Properties predicted by machine learning for materials that may not exist:

With ML-r2SCAN meta-GGA, we obtain for a (321) slab of Hf5OsSb2 (I4/mcm, #140) a surface energy per unit area of 1.45 J/m2.

Calculations on Ge2CuRuO6 (I4/m) with ML-r2SCAN meta-GGA yield a bulk modulus B of 154 GPa.